Machine-learning estimates, not calculations

{"compound": "NbP (101) (I41md) deposited on MoSe2 (0001) (P63/mmc)", "method": "ML-r2SCAN+rVV10", "remark": "this method failed a lab check: work of separation", "interface separation energy [J m⁻²]": 0.48}